Surrogate-model predictions

Within ML-r2SCAN+rVV10, the PtIn2 (111) [Fm-3m]/Cu2S (102) [P43212] interface (remark: this method failed a lab check: work of separation) is found to have a work of separation of 1.07 J/m².
Within ML-r2SCAN+rVV10, I4/mmm TiAl3(001) on Fd-3m ZrMo2(100) is found to have a work of separation of 4.25 J/m².
Au(001) on WO2(111) (tugarinovite structure) was studied in ML-r2SCAN+rVV10 (remark: this method has passed no lab check, and failed one on pairs that react), where its work of separation equals 1.58 J/m².
Within ML-r2SCAN+rVV10, P6222 NbSi2(0001) on I4/mmm Ba2ZnN2(001) (remark: this method failed a lab check: work of separation) is found to have a work of separation of 1.6 J/m².
Fm-3m TaN(100) on I-42m Cu2CdGeTe4(001) was studied in ML-r2SCAN+rVV10 (remark: this method failed a lab check: work of separation), where its work of separation equals 1.14 J/m².
Within ML-r2SCAN+rVV10, the Pa (110) [I4/mmm]/ThRh3 (100) [Pm-3m] interface is found to have a work of separation of 6.42 J/m².
the Al (100) [Fm-3m]/Pd3B (001) [Pnma] interface was studied in ML-r2SCAN+rVV10, where its work of separation equals 3.34 J/m².
the LaCu2 (10-11) [P6/mmm]/BAsO4 (100) [I-4] interface was studied in ML-r2SCAN+rVV10 (remark: this method failed a lab check: work of separation), where its work of separation equals 1.94 J/m².
Within ML-r2SCAN+rVV10, Pnma Cr3C2(100) on Pm-3m YPt3(110) is found to have a work of separation of 4.48 J/m².
Within ML-r2SCAN+rVV10, the TbZn (110) [Pm-3m]/Ba3MgNb2O9 (11-20) [P-3m1] interface (remark: this method failed a lab check: work of separation) is found to have a work of separation of 1.6 J/m².
the LaSe (100) [Fm-3m]/C (111) [Fd-3m] interface was studied in ML-r2SCAN+rVV10 (remark: this method failed a lab check: work of separation), where its work of separation equals 3.34 J/m².
Within ML-r2SCAN+rVV10, the Ta2Ni (110) [I4/mcm]/InP (100) [F-43m] interface (remark: this method failed a lab check: work of separation) is found to have a work of separation of 3.77 J/m².
the HoMg (110) [Pm-3m]/NdGa2 (0001) [P6/mmm] interface was studied in ML-r2SCAN+rVV10, where its work of separation equals 2.36 J/m².
Within ML-r2SCAN+rVV10, Fm-3m ZrB12(110) on Fm-3m Ag(111) is found to have a work of separation of 2.19 J/m².
P4/nmm BaHI(001) on P3121 BiPO4(10-10) was studied in ML-r2SCAN+rVV10, where its work of separation equals 0.29 J/m².
the ThOSe (001) [P4/nmm]/SrO2 (001) [I4/mmm] interface was studied in ML-r2SCAN+rVV10, where its work of separation equals 0.36 J/m².
P4/mmm PdHg(110) on I4/m Ti5Se4(110) was studied in ML-r2SCAN+rVV10, where its work of separation equals 1.14 J/m².
the Ru7B3 (0001) [P63mc]/RuB2 (001) [Pmmn] interface was studied in ML-r2SCAN+rVV10, where its work of separation equals 4.23 J/m².
the Mo2C (010) [Pbcn]/V2GaC (0001) [P63/mmc] interface was studied in ML-r2SCAN+rVV10, where its work of separation equals 5.2 J/m².
Within ML-r2SCAN+rVV10, the MoSi2 (101) [I4/mmm]/BP (111)B [F-43m] interface (remark: this method failed a lab check: work of separation) is found to have a work of separation of 2.31 J/m².
Within ML-r2SCAN+rVV10, the HfRu (100) [Pm-3m]/V (100) [Im-3m] interface is found to have a work of separation of 5.39 J/m².
Within ML-r2SCAN+rVV10, the BeO2H2 (001) [P212121]/Ba2PdF6 (100) [Cmce] interface is found to have a work of separation of 1.61 J/m².
the HfRu (111) [Pm-3m]/Nb4O5 (201) [P42/nmc] interface was studied in ML-r2SCAN+rVV10, where its work of separation equals 2.98 J/m².
Within ML-r2SCAN+rVV10, the RbSmS2 (11-20) [R-3m]/As2SO6 (001) [P21212] interface is found to have a work of separation of 0.58 J/m².